Formula  Space group  Theory  Remark  Result
amorphous 77.3HfO2-22.7Ta2O5 (mol%)  -  ML-r²SCAN+rVV10  a learned potential made the glass  E-modulus 129 GPa
In4Zn9Te8S11  P2_1, No. 4  ML-r²SCAN+rVV10  -  Tr(κL)/3 of the isotopically pure material at 300 K (BTE, r2SCAN functional) 2.93 W/mK